* amorphous Hf0.61P0.24Nb0.15Ox: ML-DFT-r2SCAN (remark: a learned potential made the glass) static relative permittivity 13.7